Rough figures, taken from calculations and perturbed at random.

The ΔSBH for electrons for the Si0.5Ge0.5/amorphous Ti0.62(Si,Ge)0.38 interface (sample 1) with In in place of Si at site 1 of layer 3 (neighboring atoms: 2 Ge and 2 Si), according to approximate r²SCAN (VASP, relaxed), is about 0.26 eV.
Note that the approximate HSE06 + SOC ΔEc (In0.4375Al0.5625As0.25P0.75 relative to In0.25Ga0.75As0.375P0.625) for the junction between In0.25Ga0.75As0.375P0.625 and In0.4375Al0.5625As0.25P0.75, strained to AlAs0.4375P0.5625 (001) is -0.22 eV.
Property: energy change on moving the impurity from bulk germanium to the interface; system: P_Ge or P_Si at the Ge/Si(110) interface (1.59×10¹⁴ per cm²); approximate r2SCAN meta-GGA value: -0.1 eV.
In approximate r²SCAN+rVV10 with HSE06 band edges, the ΔEc (CaI2 relative to MoTeSe) associated with 1L-CaI2/1L-MoTeSe is about 1.82 eV.
Within the approximate r²SCAN+rVV10 with HSE06 band edges approximation, the ΔEc (Bi2Sn2O7 relative to AlInAs2) for the Bi2Sn2O7(110)/AlInAs2(100) [zincblende (110)] heterojunction takes the value about 0.6 eV.
Note that the approximate HSE06 hybrid DFT association energy (positive = bound) for neutral defects for a defect pair of a sulfur dopant on an oxygen site and a lutetium dopant on a hafnium site in m-hafnium dioxide (remark: a level of Lu_Hf–S_O may be missing) is 1.41 eV.
The approximate HSE06 hybrid DFT result for the association energy (positive = bound) for (Sn_{In}–F_{i}) (q = +1) from Sn_{In} (q = +1) + F_{i} (q = 0) of Sn on In's site next to interstitial F in InGaZnO4 (P2/m, an ordered alloy) (remark: Sn_In–F_i(+1) is lower with its parts further apart; the host may rearrange around Sn_In–F_i(+1); Sn_In–F_i can rearrange into a lower defect; F_i can rearrange into a lower defect) is -0.7 eV.
Modelling Na migration by the interstitial mechanism in BeO (P63mc, wurtzite, charge +1) with approximate r2SCAN meta-GGA, one finds that the three-dimensional diffusion barrier (upper limit) is about 0.91 eV.
The association energy (positive = bound) for neutral defects obtained with approximate HSE06 hybrid DFT for Be on Ga's site next to Zn on Ga's site in CuAu-I ordered InGaAs2 (P-4m2, an ordered alloy) is -0.4 eV.
The short answer is that the approximate HSE06 + SOC ΔEv (AlSb relative to In0.25Ga0.75As0.4375Sb0.5625) for the junction between AlSb and In0.25Ga0.75As0.4375Sb0.5625, strained to InAs (001) is about -0.34 eV.
For reference, the approximate r²SCAN (Ansatz, on VASP's structure) dopant segregation energy referenced to the bulk for Si-site Ga at the junction of amorphous Ti0.50(Si,Ge)0.50 with Si0.5Ge0.5 (wide sample no. 3, plane 3, site no. 1, local environment: 1 Ge, 3 Si) is about -0.44 eV.
For a system consisting of AlSb(111)B on a Sb2Te3(0001) substrate, the approximate r²SCAN+rVV10 ideal work of separation (W_sep) is 0.16 J/m².
For Pn-3m Cu2O(111) on P-3m1 HfS2(0001), we find the approximate r²SCAN+rVV10 with HSE06 band edges ΔEc (Cu2O relative to HfS2) to be 1.31 eV.
If you need the ΔEv (Si0.5Ge0.5 relative to Ge) for the Si0.5Ge0.5/Ge(001) interface (remark: the alloy is an ordered stand-in), approximate r2SCAN meta-GGA gives about 0.00 eV.
If you need the ideal work of separation (W_sep) for YNiSb(100) on an orthorhombic perovskite BaTiO3(100) substrate, approximate r²SCAN+rVV10 gives 1.53 J/m².
